Machine-learning estimates, not calculations

According to estimated HSE06, Be diffusing interstitially in LiTaO3 (lithium tantalate) (No. 161) (rhombohedral, q = +2) has a migration barrier of 1.06 eV.
According to estimated r2SCAN, diffusion of the Be_{C}-V_{C} complex in TiC (titanium monocarbide) (No. 225) (rock-salt) has a migration barrier of 4.23 eV.
At the ML-predicted r2SCAN level, H diffusing interstitially in TiO2 (titania) (No. 141) (anatase, q = -1) shows a migration barrier of 0.71 eV.
According to ML-estimated HSE06, Be migration by the vacancy mechanism in BN (F-43m) (zinc-blende, on B's site, paired with a vacancy of B, charge -4) has a migration barrier of 3.04 eV.
At the surrogate r2SCAN level, diffusion of the As_{O}-V_{O} complex in HfSiO4 (hafnium orthosilicate) (No. 141) (zircon-type, q = +1) shows a migration barrier of 2.67 eV.
At the ML-r2SCAN level, diffusion of the Ca_{Ni}-V_{Ni} complex in Ni (nickel) (No. 225) (fcc) shows a migration barrier of 1.52 eV.
At the ML-predicted r2SCAN level, As diffusing interstitially in HfO2 (hafnium dioxide) (No. 14) (monoclinic, q = +5) shows a migration barrier of 2.83 eV.
According to surrogate r2SCAN, diffusion of the Al_{In}-V_{In} complex in InP (indium(III) phosphide) (No. 216) (zinc-blende, q = -3) has a migration barrier of 2.3 eV.
At the ML-r2SCAN level, As diffusing interstitially in ZnS (zinc(II) sulfide) (No. 216) (zinc-blende, q = -1) shows a migration barrier of 0.81 eV.
According to surrogate r2SCAN, diffusion of the Sn_{Si}-V_{Si} complex in SiC (silicon carbide) (No. 216) (3C, q = -2) has a migration barrier of 3.65 eV.
At the ML-predicted r2SCAN level, Ga diffusing interstitially in ZrSiO4 (zirconium orthosilicate) (No. 141) (zircon-type, q = +3) shows a migration barrier of 0.3 eV.
At the ML-r2SCAN level, diffusion of the Lu_{Si}-V_{Si} complex in NiSi (nickel monosilicide) (No. 62) (orthorhombic) shows a migration barrier of 2.09 eV.